Wherever a method is named below, the value is a machine-learned estimate of what it would give, not a calculation or measurement. Some random noise has been added.

We consider Br on N's site next to Cl on N's site in h-BN (P63/mmc), for which the surrogate HSE06 E_bind (isolated defects minus complex) for neutral defects is 3.1 eV.
Density functional theory with surrogate HSE06 puts the association energy for neutral defects (positive = bound) for tungsten substituting for titanium next to zinc substituting for titanium in rutile (titanium(IV) oxide) at 1.9 eV.
The binding energy (positive if they attract) (between neutral defects) for interstitial Mo next to interstitial Zn in 2H-WS2 (P63/mmc), according to surrogate HSE06, is 2.17 eV.
The value we adopt for the surrogate HSE06 binding energy (neutral defects, isolated defects minus complex) of a defect pair of Ga-site La and a vacancy on the Ga sublattice in AsGa is 1.4 eV.
We report the surrogate HSE06 binding energy (positive if they attract) (between neutral defects) for C on Ti's site next to Ru on Sr's site in tetragonal SrTiO3 (I4/mcm) as 0.9 eV.
This section concerns phosphorus incorporated on the nitrogen sublattice neighboring an interstitial gold atom (P_N–Au_i) in β-trisilicon tetranitride, whose E_b (neutral defects, isolated defects minus complex) in surrogate HSE06 is 1.0 eV.
We report the surrogate HSE06 E_b (isolated defects minus complex) for neutral defects for a pair made of a sulfur substitutional on oxygen and an oxygen vacancy defect (S_O–Vac_O) in alpha-aluminum oxide as about 0.1 eV.
The value we adopt for the surrogate HSE06 binding energy (positive if they attract) (between neutral defects) of an aluminum substitutional on zinc adjacent to a chlorine substitutional on selenium in zinc-blende SeZn is about 0.76 eV.
Next is Si at the La position next to Ti at the La position (SiLa–TiLa) in hexagonal La2O3, where surrogate HSE06 puts the association energy (positive if bound) for neutral pair from neutral constituents at about -0.3 eV.
The short answer is that the surrogate HSE06 E_b for neutral defects (energy released on pairing) for Ti on Ca's site next to interstitial Ti in CaF2 (Fm-3m) is 1.0 eV.
The surrogate HSE06 number for the binding energy (positive if they attract) (between neutral defects) of Cu on Ti's site next to interstitial S in anatase TiO2 (I41/amd) is 2.3 eV.
We consider the (Se<sub>O</sub> + H<sub>i</sub>) complex in hexagonal lanthanum sesquioxide (P-3m1), for which the surrogate HSE06 binding energy E<sub>b</sub> (energy released on pairing) for neutral pair from neutral constituents is 0.09 eV.
